# Output of a DFT surrogate for possibly hypothetical materials (not simulated directly)

Calculations on Mg$_{6}$Zn$_{3}$GaGePt$_{2}$Au (P$\bar{6}$m2, #187) with ML-DFT (r2SCAN) yield a resistivity × MFP along the best axis of 13 ×10⁻¹⁶ Ω m². With ML-DFT (r2SCAN), we obtain for FeLi$_{3}$S$_{3}$ (P2$_{1}$/c, #14) a predicted V(∂E$_{g}$^dir/∂V) of 1.1 eV. Calculations on Al4Co2Ni3 (C2/m) with ML-DFT (r2SCAN) yield a √⟨v_F²⟩ of 5.2 ×10⁵ m/s. With ML-DFT (r2SCAN), we obtain for Sn$_{4}$Rh (P4/mmm, #123) a net magnetization of 0.00 μB/atom.